Cu on amorphous HfSiO4 by ML-DFT (r2SCAN) (remark: a learned potential made the glass) => work of separation with slabs frozen at the interface geometry 0.69 J m⁻²
amorphous ZrO2–Ca3Pb interface by ML-DFT (r2SCAN) (remark: a learned potential made the glass) => work of separation with slabs frozen at the interface geometry 3.12 J m⁻²
amorphous Al2O3–crystalline Mg3Ag interface, interfacial oxygen 7 nm⁻² by ML-DFT (r2SCAN) (remark: a learned potential made the glass) => work of separation with slabs frozen at the interface geometry 3.10 J m⁻²
amorphous SiO2–Cd3W interface by ML-DFT (r2SCAN) (remark: a learned potential made the glass) => work of separation with slabs frozen at the interface geometry 0.16 J m⁻²
amorphous HfO2–largely disordered ZnHf interface, interfacial oxygen 2 nm⁻² by ML-DFT (r2SCAN) (remark: a learned potential made the glass) => work of separation with slabs frozen at the interface geometry 3.79 J m⁻²
amorphous HfO2–BeY interface by ML-DFT (r2SCAN) (remark: a learned potential made the glass) => work of separation with slabs frozen at the interface geometry 3.53 J m⁻²
amorphous HfO2–Hf3Ru interface by ML-DFT (r2SCAN) (remark: a learned potential made the glass) => work of separation with slabs frozen at the interface geometry 3.66 J m⁻²
amorphous Al2O3–Zr3Mg interface by ML-DFT (r2SCAN) (remark: a learned potential made the glass) => work of separation with slabs frozen at the interface geometry 2.35 J m⁻²